Rough figures, taken from calculations and perturbed at random

| compound | space group | case | theory | defect-pair binding energy for In_Ga(0) + Zn_Ga(0) → In_Ga–Zn_Ga(0) [eV] |
|---|---|---|---|---|
| wurtzite GaN | P63mc | single In atom replacing Ga as a nearest neighbour of substitutional Zn on the Ga site | approximate HSE06 | 0.08 |